A fitted model's guesses for materials that may not exist (not first-principles results)

ML-r2SCAN+rVV10 with HSE06 band edges gives TaN (100)/single-layer α-In$_{2}$Se$_{3}$ (tetrahedral In down) (remark: this method failed a lab check) a Schottky barrier height for electrons of 0.15 eV.